AsNi2O7Ta (Cm) by ML-r2SCAN+U → electron band mass 2.4 m_e